Output of a DFT surrogate for materials that may not exist (not calculations):

| Formula | Space group | Method | CB1–CB2 separation within the CBM spin channel [eV] |
|---|---|---|---|
| MnSc2SeO8 | Cmmm | ML-r²SCAN+U | 0.9 |